Machine-learning estimates, not calculations

crystal	method	work of separation (WoS) [J/m²]
TlErS$_{2}$(0001) (R$\bar{3}$m) covered by MnTe(0001) (P6$_{3}$/mmc)	ML-estimated r2SCAN+rVV10	0.4